{"formula": "melt-quenched amorphous La–Al–Zr–O (31.2 at.% La, 5.9 at.% Al, 2.4 at.% Zr and 60.5 at.% O)", "xc": "ML-r²SCAN with HSE06's shift", "remark": "a learned potential made the glass; this method failed a lab check", "predicted Tauc gap [eV]": 5.1}
{"formula": "Rh₆As₅F", "sg": "C2/m, no. 12", "xc": "ML-r²SCAN", "predicted band gap [eV]": 0.0}